Estimated by a model fitted to DFT

cubic YZn(111)/rhombohedral Ca<sub>2</sub>PI(0001) | ML-estimated r2SCAN+rVV10 (remark: this method failed a lab check: work of separation) | work of separation W<sub>sep</sub>: 0.6 J m⁻²
B2 TmTl(100)/layered perovskite Ca<sub>3</sub>Ti<sub>2</sub>O<sub>7</sub>(100) | ML-estimated r2SCAN+rVV10 (remark: this method failed a lab check: work of separation) | work of separation W<sub>sep</sub>: 2.2 J m⁻²
CrB-type nickel monoboride (010)/MgCu2-type HfMo<sub>2</sub>(111) | ML-estimated r2SCAN+rVV10 | work of separation W<sub>sep</sub>: 4.2 J m⁻²
Aea2 Si2CN4(100) on Fd-3m ZnAl2S4(100) | ML-estimated r2SCAN+rVV10 | work of separation W<sub>sep</sub>: 1 J m⁻²
cubic silicon(100)/orthorhombic indium monosulfide (100) | ML-estimated r2SCAN+rVV10 | work of separation W<sub>sep</sub>: 1.6 J m⁻²
CsCl-type ErMg(100)/tetragonal copper zinc germanium sulfide (001) | ML-estimated r2SCAN+rVV10 (remark: this method failed a lab check: work of separation) | work of separation W<sub>sep</sub>: 3.8 J m⁻²
P-6m2 WC(10-11) on Pmn21 Cu2HgSiSe4(010) | ML-estimated r2SCAN+rVV10 (remark: this method failed a lab check: work of separation) | work of separation W<sub>sep</sub>: 1.8 J m⁻²
hexagonal Pt<sub>2</sub>Si<sub>3</sub>(0001)/tetragonal Ti<sub>5</sub>Si<sub>4</sub>(100) | ML-estimated r2SCAN+rVV10 | work of separation W<sub>sep</sub>: 3.3 J m⁻²